RuSc (P6₃/mmc, #194) by ML-DFT (r2SCAN) -> crystallographic density Dx 6.9 g/cm^3